Estimates, from a fitted model

Table. ML-estimated bulk modulus [gigapascals].
MnEuGe | 49
NbF$_{2}$ | 100
P6$_{3}$/mmc BeEu$_{2}$Te$_{2}$ | 38
P2$_{1}$/c Hf$_{7}$Cs$_{2}$S$_{15}$ | 31
RbI$_{3}$ | 6.3
Ti$_{3}$Te$_{4}$ | 54
Sr$_{0.8}$Ca$_{0.2}$MnV$_{2}$Ag$_{2}$O$_{8}$ | 90
R-3m AuRhS2 | 110
GaNa | 31
Fd-3m Ti4Sb2O | 130
ReCaH$_{9}$ | 29
Pbam Rh$_{5}$Mg$_{2}$C$_{4}$ | 180
Cmmm Sr$_{2}$InAg$_{4}$O$_{8}$ | 100
P6$_{3}$/mmc Ti$_{0.2}$Zr$_{0.8}$ | 90
Cd$_{2}$HfBa$_{5}$S$_{9}$ | 50
Cu$_{3}$Ru$_{3.92}$Rh$_{0.08}$Se$_{12}$ | 90
LuIr4 | 250
ordered Rb$_{0.5}$Na$_{0.5}$MgF$_{3}$ | 69
Cr$_{2}$VNbO$_{8}$ | 120
K$_{0.7}$Rb$_{0.3}$AlSiO$_{4}$ | 53
P63/mmc TaTiFeC | 220
FeLaSbO | 75
Cr$_{3}$Ga$_{2}$C | 170
Be$_{4}$Ti$_{2}$O$_{9}$H$_{2}$ | 90
Nb$_{2}$SrF$_{12}$ | 24
GeP$_{2}$ | 42
Cu$_{3}$BaGeO$_{6}$ | 80
P-62m OsMnSi | 210
Cr$_{1.95}$Mo$_{0.05}$GaC | 190
In$_{0.9}$Fe$_{0.1}$Sb | 48
Ag$_{5}$KSe$_{3}$ | 42
P2$_{1}$3 InCu | 80